Output of a DFT surrogate for materials that may not exist

Calculations on Li2B3ON3 (Pm) with ML-DFT-HSE06 yield an ε_inf of 3.65.